Estimated by a model fitted to DFT

1. SrMg₂Sb₂(0001) (P3̄m1) with a TiSe(101̄0) (P6₃/mmc) overlayer: ML-predicted r2SCAN+rVV10 (remark: this method failed a lab check: work of separation) work of separation (WoS) 0.4 J m⁻²
2. V(110) on LaOCl(001) (matlockite structure): ML-predicted r2SCAN+rVV10 (remark: this method failed a lab check: a work of adhesion's change between two substrates) interfacial cleavage energy 0.9 J m⁻²
3. Xe(110) (Fm3̄m) with a TbVO₄(100) (I4₁/amd) overlayer: ML-predicted r2SCAN+rVV10 work of separation (WoS) 0.2 J m⁻²
4. ThS₂(001) (Pnma) with a PtCoO₂(0001) (R3̄m) overlayer: ML-predicted r2SCAN+rVV10 (remark: this method failed a lab check: work of separation) work of separation (WoS) 3.3 J m⁻²
5. Tl(0001)/Re-terminated ReB₂(0001) stack: ML-predicted r2SCAN+rVV10 (remark: this method has passed no lab check, and failed one on pairs that react) interfacial cleavage energy 2.1 J m⁻²
6. ZnO(112̄0) (P6₃mc) with a ZrRu(110) (Pm3̄m) overlayer: ML-predicted r2SCAN+rVV10 (remark: this method failed a lab check: work of separation) work of separation (WoS) 2.8 J m⁻²
7. P63/mmc La(0001) on Pbam Ru5Si3(010): ML-predicted r2SCAN+rVV10 work of separation (WoS) 3.6 J m⁻²
8. P-3m1 PtTe2(0001) on Pm-3m RuAl(100): ML-predicted r2SCAN+rVV10 work of separation (WoS) 2.6 J m⁻²
9. AlP(110) (F4̄3m) with a NaMgF₃(001) (Pnma) overlayer: ML-predicted r2SCAN+rVV10 work of separation (WoS) 1.3 J m⁻²
10. Sn(100) (I4₁/amd) with an IrO₂(100) (P4₂/mnm) overlayer: ML-predicted r2SCAN+rVV10 work of separation (WoS) 2.2 J m⁻²
11. Pm-3m ZrRh3(110) on Fm-3m SrTe(100): ML-predicted r2SCAN+rVV10 (remark: this method failed a lab check: work of separation) work of separation (WoS) 1.6 J m⁻²
12. NaI(100) (Fm3̄m) with a CaS(100) (Fm3̄m) overlayer: ML-predicted r2SCAN+rVV10 work of separation (WoS) 0.3 J m⁻²
13. Pm-3m TiRu(100) on C2/m Nb2Se(100): ML-predicted r2SCAN+rVV10 work of separation (WoS) 3.2 J m⁻²
14. CoGe₂(110) (Cmce) with a NbIr(100) (P4/mmm) overlayer: ML-predicted r2SCAN+rVV10 work of separation (WoS) 4.2 J m⁻²
15. Au(110) (Fm3̄m) with a Sr₂Nb₅O₉(001) (P4/mmm) overlayer: ML-predicted r2SCAN+rVV10 work of separation (WoS) 1.8 J m⁻²
16. BiVO₄(010) (Pbcn) with an AgYTe₂(001) (P4̄2₁m) overlayer: ML-predicted r2SCAN+rVV10 work of separation (WoS) 0.8 J m⁻²
17. MoSi₂(101) (I4/mmm) with a TaS₂(0001) (P6₃/mmc) overlayer: ML-predicted r2SCAN+rVV10 work of separation (WoS) 1.3 J m⁻²
18. CaZn₂As₂(0001) (P3̄m1) with a Co(111) (Fm3̄m) overlayer: ML-predicted r2SCAN+rVV10 (remark: this method failed a lab check: work of separation) work of separation (WoS) 1.9 J m⁻²
19. RuTe₂(110) (Pa3̄) with a Li₂AgSb(110) (F4̄3m) overlayer: ML-predicted r2SCAN+rVV10 work of separation (WoS) 1.2 J m⁻²
20. Pm-3m CsCl(110) on Fm-3m NaCl(100): ML-predicted r2SCAN+rVV10 work of separation (WoS) 0.3 J m⁻²
21. P21/c MoO2(100) on R-3 ZnSnF6(01-12): ML-predicted r2SCAN+rVV10 (remark: this method failed a lab check: work of separation) work of separation (WoS) 1.4 J m⁻²
22. Mo(110) (Im3̄m) with a TiGa₃(112) (I4/mmm) overlayer: ML-predicted r2SCAN+rVV10 work of separation (WoS) 4.4 J m⁻²
23. P4/mmm FePd(101) on I4/mmm KAgO(110): ML-predicted r2SCAN+rVV10 (remark: this method failed a lab check: work of separation) work of separation (WoS) 0.8 J m⁻²
24. Sr₃GeO(100) (Pnma) with a Sr₃SiO(100) (Pnma) overlayer: ML-predicted r2SCAN+rVV10 work of separation (WoS) 1.6 J m⁻²